Predictions of a model fitted to DFT for real and hypothetical materials (not calculations).

At the ML-HSE06+SOC level, the InP/In₀.₆₈₇₅Ga₀.₃₁₂₅As₀.₃₇₅P₀.₆₂₅ heterojunction grown on MgS₀.₁₈₇₅Se₀.₈₁₂₅(110) (remark: this method failed a lab check) shows a VBM of the first layer relative to the second layer of -0.20 eV.